Estimated by a model fitted to DFT

1. δ-TaNi₃(010)/CsCl-type TiRe(111) interface: surrogate r²SCAN+rVV10 work of separation 5.8 J/m²
2. tetragonal Hf₃Te₂(001)/rhombohedral NaHF₂(011̄2) interface: surrogate r²SCAN+rVV10 (remark: this method failed a lab check: work of separation) work of separation 0.2 J/m²